Surrogate-model predictions

At the ML-estimated r2SCAN+rVV10 level, the Ce (001)/zircon-structured YPO₄ (100) interface (remark: this method failed a lab check: a work of adhesion's change between two substrates) shows a W_sep of 1.2 J/m2.
According to ML-estimated r2SCAN+rVV10, a film of BaNb₄O₆ (100) on LiPd (10-11) has a W_sep of 2.4 J/m2.
According to ML-estimated r2SCAN+rVV10, a film of α-W (111) on RbErS₂ (0001) (remark: this method failed a lab check: work of separation) has a W_sep of 0.4 J/m2.
According to ML-estimated r2SCAN+rVV10, Fm-3m ScAs(100) on I4/mcm Hf2Ge(112) has a W_sep of 1.8 J/m2.
At the ML-estimated r2SCAN+rVV10 level, a film of TbMg (100) on HfSe₃ (101) (remark: this method failed a lab check: work of separation) shows a W_sep of 3.5 J/m2.
At the ML-estimated r2SCAN+rVV10 level, Pnma Cr3C(001) on R-3m RbErO2(10-14) (remark: this method failed a lab check: work of separation) shows a W_sep of 1.4 J/m2.
According to ML-estimated r2SCAN+rVV10, a film of LaNi₂ (111) on Cu₃Au (111) has a W_sep of 2.8 J/m2.
According to ML-estimated r2SCAN+rVV10, a film of TiAl (101) on HoRh (111) has a W_sep of 3.5 J/m2.
According to ML-estimated r2SCAN+rVV10, a film of Ta₂C (0001) on Os (10-10) has a W_sep of 6.6 J/m2.
At the ML-estimated r2SCAN+rVV10 level, a film of MnAl (001) on TiSi₂ (111) (Fddd) shows a W_sep of 3.3 J/m2.
According to ML-estimated r2SCAN+rVV10, a film of MgGeAs₂ (100) on K₃Bi (0001) has a W_sep of 1 J/m2.
At the ML-estimated r2SCAN+rVV10 level, Fm-3m LaH2(110) on P63/mmc Al5C3N(0001) (remark: this method failed a lab check: work of separation) shows a W_sep of 1 J/m2.
According to ML-estimated r2SCAN+rVV10, a film of ZrSi (001) on CuAl₂ (211) has a W_sep of 2.8 J/m2.
At the ML-estimated r2SCAN+rVV10 level, a film of LaPb₃ (110) on Mg₂Sn (110) (remark: this method failed a lab check: work of separation) shows a W_sep of 1.4 J/m2.
According to ML-estimated r2SCAN+rVV10, a film of BaSrTi₂O₆ (110) [perovskite (100)] on MgS (100) has a W_sep of 0.9 J/m2.
According to ML-estimated r2SCAN+rVV10, Pnma Co2Si(001) on R-3m AgScO2(01-12) (remark: this method failed a lab check: work of separation) has a W_sep of 1.5 J/m2.
According to ML-estimated r2SCAN+rVV10, a film of Pt₂Si (100) on Ru (0001) has a W_sep of 4.1 J/m2.
According to ML-estimated r2SCAN+rVV10, Pm-3m ThRh3(110) on Ibam Ba2ZnSb2(010) (remark: this method failed a lab check: work of separation) has a W_sep of 2.1 J/m2.
According to ML-estimated r2SCAN+rVV10, Pmmn Ag3Sn(001) on R-3m CuAlO2(11-20) (remark: this method failed a lab check: work of separation) has a W_sep of 0.8 J/m2.
According to ML-estimated r2SCAN+rVV10, a film of Pt₂Ge₃ (100) on NbP (101) has a W_sep of 3.5 J/m2.
According to ML-estimated r2SCAN+rVV10, I-42d AgGaTe2(103) on Fm-3m Cs2GeF6(111) has a W_sep of 0.1 J/m2.
According to ML-estimated r2SCAN+rVV10, a film of SmRh (110) on MgPd (100) has a W_sep of 2.7 J/m2.
According to ML-estimated r2SCAN+rVV10, P63/mmc Ti2AlC(0001) on Pnma BaCl2(001) (remark: this method failed a lab check: work of separation) has a W_sep of 1 J/m2.
According to ML-estimated r2SCAN+rVV10, a film of SnO₂ (100) on RbO (011) has a W_sep of 0.6 J/m2.
At the ML-estimated r2SCAN+rVV10 level, Fm-3m Ca(110) on Fd-3m YPt2(111) shows a W_sep of 2.5 J/m2.
At the ML-estimated r2SCAN+rVV10 level, a film of TiSe (10-10) on ZrC (100) shows a W_sep of 1.5 J/m2.
At the ML-estimated r2SCAN+rVV10 level, a film of ScF₃ (100) on BiOCl (001) shows a W_sep of 0.4 J/m2.
At the ML-estimated r2SCAN+rVV10 level, a film of La₂Zr₂O₇ (110) on InBr (110) shows a W_sep of 0.4 J/m2.
According to ML-estimated r2SCAN+rVV10, Pm-3m PrHg(111) on Pm-3m TmAu(100) has a W_sep of 2.2 J/m2.
At the ML-estimated r2SCAN+rVV10 level, a film of Ba₂ZrS₄ (001) on wurtzite CuI (11-20) shows a W_sep of 0.7 J/m2.
At the ML-estimated r2SCAN+rVV10 level, a film of V₈N (100) on BaMg₂As₂ (10-11) (remark: this method failed a lab check: work of separation) shows a W_sep of 1.8 J/m2.
At the ML-estimated r2SCAN+rVV10 level, a film of Ag (110) on CdSnAs₂ (110) (remark: this method failed a lab check: work of separation) shows a W_sep of 1.2 J/m2.